Estimated by a model fitted to DFT

Task: estimate the ML-predicted HSE06 result for the complex formed by vanadium on the silicon site and beryllium on the silicon site in 4H-silicon carbide.
Answer: binding energy of the complex for Be_Si′′ + vanadium_Si′ → (Be_Si-vanadium_Si)′′′ (positive if bound) -0.84 eV

Task: estimate the estimated HSE06 result for Re on Mg's site next to Se on O's site in rock-salt MgO.
Answer: Fermi-level-dependent binding energy at the conduction band's bottom 0.85 eV